orthorhombic Mo2C(010)/cubic PtAl(100) interface
functional: ML-r2SCAN+rVV10
contact potential: -0.2 eV

hexagonal AlB2(10-12)/cubic HfN(100) interface
functional: ML-r2SCAN+rVV10
contact potential: 2.9 eV